{"formula": "C6H6AgNO4", "sg": "P21/c", "case": "(10-1) surface", "xc": "ML-r2SCAN+rVV10", "ionization energy [eV]": 5.36}
{"formula": "Al2MgO6Si", "sg": "R3, no. 146", "xc": "ML-DFT (r2SCAN)", "shear modulus [GPa]": 154}
{"formula": "Ru alloyed with Mo (T = 550 K)", "xc": "ML-DFT (r2SCAN)", "free energy of segregation to grain boundaries [eV]": -0.16}
{"formula": "BaO7P2Zn", "sg": "P-1, no. 2", "case": "substitutional K on the Ba site", "xc": "ML-r2SCAN with HSE06 band edges", "remark": "further charges may be stable", "transition level above valence band (0/-1) [eV]": 1.48}
{"formula": "Al0.75In0.25N/cadmium oxide heterostructure on GaN(10−10)", "xc": "ML-HSE06 with spin–orbit coupling", "remark": "this method failed a lab check", "hole barrier from the first layer into the second [eV]": -0.55}
{"formula": "film of nickel monoaluminide (110) on silica(110) (rutile structure)", "xc": "ML-r2SCAN+rVV10", "remark": "this method failed a lab check", "work of separation [J/m²]": 0.91}
{"formula": "Cd2Ga4GeP8Si (110) surface", "sg": "P-42m, no. 111", "xc": "ML-DFT (r2SCAN)", "surface energy [J/m2]": 0.83}
{"formula": "IrSi on InAlAs2(110)", "xc": "ML-r2SCAN with HSE06 band edges", "remark": "this method failed a lab check", "electron barrier [eV]": 0.53}